Predictions of a model fitted to DFT for possibly hypothetical materials (not first-principles results)

- Sc2Al4Zn3Ga12 in P21/m: ML-r²SCAN, quasi-harmonic to first order mean linear thermal expansion at 300 K by r2SCAN 18.2 10⁻⁶/K